Neural-network predictions for known or invented materials (not simulated directly):

When YScCu2 (space group P4/mmm, No. 123) is calculated with ML-r²SCAN, the interband imaginary permittivity ε″ at 1.25 eV is 12.
When amorphous La42Sc31Hf27 oxide is calculated with ML-r2SCAN+rVV10 (remark: a learned potential made the glass), the average bond length is 2.28 Å.
We ran ML-r2SCAN+U on Mn4As3O12 (space group P-421m) and found that its logarithmic volume derivative of the magnetic moment is 0.1.
When AgGa5Al2 (space group P1, No. 1) is calculated with ML-r²SCAN, the bulk-to-shear modulus ratio is 3.3.